# Values estimated by a neural network for known or invented materials

Task: estimate the ML-DFT-r2SCAN result for a (10-1)-oriented Zn₂MgRuO₆ surface (P2₁/c, No. 14).
Answer: direction-averaged surface stress (tensile positive) 0.22 N/m

Q: What does ML-DFT-r2SCAN give for a (110)-oriented TaAl₄ surface (I4/m, No. 87)?
A: The direction-averaged surface stress (tensile positive) is 1.20 N/m.